N on As's site in B6As (R-3m) (in the growth that favours it most) was studied in ML-r2SCAN with HSE06 band edges (remark: further charges may be stable), where its formation energy with the Fermi level at midgap equals 2.6 eV.

Within ML-r2SCAN meta-GGA, B$_2$S$_3$ (P-4) is found to have a shear modulus G of 70 GPa.

the a-SiO$_2$/neodymium oxide/a-HfO$_2$ heterostructure was studied in ML-r2SCAN meta-GGA (remark: a learned potential made the glass; this method failed a lab check; the HfO2 is largely crystalline), where its V$_t$ shift equals -0.57 V.

Mg$_5$HfPd$_4$ (P4/mmm) was studied in ML-r2SCAN meta-GGA, where its estimated band-gap energy equals 0.0 eV.